Surrogate-model predictions

ML-predicted r²SCAN gives antimony hopping between interstitial positions in cubic CdTe in F-43m (zinc-blende, singly positive) a migration barrier of 0.58 eV.

ML-r²SCAN predicts that Ru migration by the interstitial mechanism in InGaAs2 in P-4m2 (ordered zinc-blende, charge +1) has a migration barrier of 0.58 eV.

ML-r²SCAN predicts that aluminum hopping between interstitial positions in cubic SiGe in F-43m (ordered zinc-blende, singly negative) has a migration barrier of 1.06 eV.

surrogate r²SCAN gives phosphorus hopping between interstitial positions in hexagonal SiC in P63mc (4H, net charge 0) a migration barrier of 1.52 eV.

surrogate HSE06 gives gallium hopping between interstitial positions in tetragonal HfSiO4 in I41/amd (zircon-type, singly negative) a migration barrier of 0.54 eV.

estimated HSE06 gives phosphorus hopping between interstitial positions in hexagonal BeO in P63mc (wurtzite, triply positive) a migration barrier of 2.44 eV.

estimated HSE06 predicts that vacancy-assisted diffusion of substitutional nitrogen on phosphorus sites in cubic GaP in F-43m (zinc-blende, doubly negative) has a migration barrier of 2.71 eV.

estimated HSE06 predicts that nitrogen hopping between interstitial positions in monoclinic Ga2O3 in C2/m (β-phase, singly negative) has a migration barrier of 1.49 eV.